Properties predicted by machine learning:

LuWON₂ (space group P2₁/c) was studied in ML-r2SCAN, where its modulus of rigidity (G) equals 130 GPa.
Within ML-r2SCAN, Ga₃MgCo (space group Pbcn) is found to have a modulus of rigidity (G) of 49 GPa.
Within ML-r2SCAN, Si₂NiGePd₂ (space group Pmn2₁) is found to have a modulus of rigidity (G) of 60 GPa.
Within ML-r2SCAN, LaNiCu (space group P-6m2) is found to have a modulus of rigidity (G) of 16.8 GPa.
Within ML-r2SCAN+rVV10, Cu2CdSiS4 (space group I-42m) is found to have a modulus of rigidity (G) of 30.3 GPa.
Cu3ZrSe4 (space group Amm2) was studied in ML-r2SCAN, where its modulus of rigidity (G) equals 20.0 GPa.
Within ML-r2SCAN, Hg2Ir2S7 (space group Fd-3m) is found to have a modulus of rigidity (G) of 48.5 GPa.
KNaTlBi (space group P4/nmm) was studied in ML-r2SCAN, where its modulus of rigidity (G) equals 9.3 GPa.
Within ML-r2SCAN, Ta₂NbNi₂B₃ (space group C2/m) is found to have a modulus of rigidity (G) of 174 GPa.
Nb₃AlV₃FeRh₄ (space group P4mm) was studied in ML-r2SCAN, where its modulus of rigidity (G) equals 73 GPa.
Hf₅Ta₃W₄C₁₂ (space group C2/m) was studied in ML-r2SCAN, where its modulus of rigidity (G) equals 210 GPa.
Hf₉ZnW₇N₈ (space group P-1) was studied in ML-r2SCAN, where its modulus of rigidity (G) equals 148 GPa.
Ag2ZnSnTe4 (space group Pc) was studied in ML-r2SCAN+rVV10, where its modulus of rigidity (G) equals 14.7 GPa.
Within ML-r2SCAN+rVV10, HfTa2O7 (space group Pnna) is found to have a modulus of rigidity (G) of 76 GPa.
Within ML-r2SCAN+rVV10, C₂₄H₁₈BrAl₂KO₈ (space group P-1) is found to have a modulus of rigidity (G) of 6.3 GPa.
KAlAs₂Se₅ (space group C2/m) was studied in ML-r2SCAN, where its modulus of rigidity (G) equals 8.7 GPa.
NiFeO(VO₄) (space group Pnma) was studied in ML-r2SCAN+U, where its modulus of rigidity (G) equals 57 GPa.
Nd₃Ti₄O₁₂ (space group Pnma) was studied in ML-r2SCAN+U, where its modulus of rigidity (G) equals 86 GPa.
RbUO₂(BrO₃)₃ (space group R-3c) was studied in ML-r2SCAN, where its modulus of rigidity (G) equals 8.2 GPa.
Pd3Pt3Cu2 (space group Pmmm) was studied in ML-r2SCAN, where its modulus of rigidity (G) equals 64 GPa.
CuReS₄ (space group Cmcm) was studied in ML-r2SCAN+U+rVV10, where its modulus of rigidity (G) equals 15.9 GPa.
Within ML-r2SCAN, Sc₆MnInSi₂Ge (space group P3m1) is found to have a modulus of rigidity (G) of 45.5 GPa.
Mo2TeI2 (space group Cmcm) was studied in ML-r2SCAN, where its modulus of rigidity (G) equals 11.6 GPa.
KCu2Se2 (space group I4/mmm) was studied in ML-r2SCAN+rVV10, where its modulus of rigidity (G) equals 18.3 GPa.